Estimated by a model fitted to DFT

Within ML-estimated r2SCAN+rVV10, P63/mmc Hf (10-10) on R-3c InF3 (10-14) (remark: this method failed a lab check: work of separation) is found to have a work per unit area to separate the interface into two free surfaces of 4.01 J/m2.

Within ML-estimated r2SCAN+rVV10, Zn (0001)/MgB2 (10−11) (remark: this method has passed no lab check, and failed one on pairs that react) is found to have a reversible work per unit area to separate the interface into two free surfaces of 1.66 J/m2.

P42/mnm Ti2N (110) on Fm-3m SrF2 (111) was studied in ML-estimated r2SCAN+rVV10 (remark: this method failed a lab check: work of separation), where its work per unit area to separate the interface into two free surfaces equals 1.1 J/m2.

Pm-3m RuAl (110) on I4/mmm MoSi2 (001) was studied in ML-estimated r2SCAN+rVV10, where its work per unit area to separate the interface into two free surfaces equals 4.12 J/m2.

Fm-3m Ag(110) on P21/m ZrTe3(001) was studied in ML-estimated r2SCAN+rVV10, where its work per unit area to separate the interface into two free surfaces equals 1.11 J/m2.

R3m NiS (10-11) on P63/mmc Zr2InN (0001) was studied in ML-estimated r2SCAN+rVV10, where its work per unit area to separate the interface into two free surfaces equals 3.99 J/m2.

Within ML-estimated r2SCAN+rVV10, Fm-3m Cu(100) on F-43m CdTe(110) (remark: this method failed a lab check: work of separation) is found to have a work per unit area to separate the interface into two free surfaces of 1.23 J/m2.

Within ML-estimated r2SCAN+rVV10, Pm-3m ScPt3 (110) on P6422 TaSi2 (10-10) is found to have a work per unit area to separate the interface into two free surfaces of 5.05 J/m2.

Within ML-estimated r2SCAN+rVV10, Im-3m Li(110) on I4/mcm W2B(211) is found to have a work per unit area to separate the interface into two free surfaces of 2.52 J/m2.

R-3m RbLaS2(0001) on Fd-3m Si(111) was studied in ML-estimated r2SCAN+rVV10, where its work per unit area to separate the interface into two free surfaces equals 0.31 J/m2.

Within ML-estimated r2SCAN+rVV10, P6/mmm HfB2 (10-11) on Im-3m Ta (100) is found to have a work per unit area to separate the interface into two free surfaces of 4.13 J/m2.

Within ML-estimated r2SCAN+rVV10, Imm2 SrSi6N8 (010) on R-3c AlF3 (01-12) is found to have a work per unit area to separate the interface into two free surfaces of 1.59 J/m2.

Within ML-estimated r2SCAN+rVV10, P-3m1 Ta2C(0001) on C2/m NbTe2(20-1) is found to have a work per unit area to separate the interface into two free surfaces of 2.01 J/m2.

Fm-3m LaH2 (111) on Cmcm YSi (010) was studied in ML-estimated r2SCAN+rVV10, where its work per unit area to separate the interface into two free surfaces equals 1.16 J/m2.

Within ML-estimated r2SCAN+rVV10, Pca21 HfO2 (100) on Fm-3m BaS (100) is found to have a work per unit area to separate the interface into two free surfaces of 0.78 J/m2.

I4/mmm In(101) on I4/mmm VNi3(101) was studied in ML-estimated r2SCAN+rVV10, where its work per unit area to separate the interface into two free surfaces equals 3.28 J/m2.

Within ML-estimated r2SCAN+rVV10, Cmcm YSi (111) on Fm-3m TiC (100) is found to have a work per unit area to separate the interface into two free surfaces of 1.84 J/m2.

C2/m Hf2Te (001) on Amm2 SrNb6O16 (010) was studied in ML-estimated r2SCAN+rVV10 (remark: this method failed a lab check: work of separation), where its work per unit area to separate the interface into two free surfaces equals 1.94 J/m2.

Within ML-estimated r2SCAN+rVV10, Cmcm TaB (010) on Pnma GaO2H (100) (remark: this method failed a lab check: work of separation) is found to have a work per unit area to separate the interface into two free surfaces of 2.51 J/m2.

Within ML-estimated r2SCAN+rVV10, Fm-3m TiN (100) on P213 FeSi (110) (remark: this method failed a lab check: work of separation) is found to have a work per unit area to separate the interface into two free surfaces of 2.04 J/m2.

P6422 TaSi2 (0001) on Pm-3m ScPd3 (110) was studied in ML-estimated r2SCAN+rVV10, where its work per unit area to separate the interface into two free surfaces equals 4.09 J/m2.

Within ML-estimated r2SCAN+rVV10, P6222 TaGe2(0001) on P3121 GeO2(10-10) (remark: this method failed a lab check: work of separation) is found to have a work per unit area to separate the interface into two free surfaces of 2.66 J/m2.

Im-3m Nb (100) on I4/m Nb5Se4 (100) was studied in ML-estimated r2SCAN+rVV10, where its work per unit area to separate the interface into two free surfaces equals 2.66 J/m2.

Pm-3m TiIr3 (110) on R-3 Y6WO12 (01-12) was studied in ML-estimated r2SCAN+rVV10 (remark: this method failed a lab check: work of separation), where its work per unit area to separate the interface into two free surfaces equals 2.14 J/m2.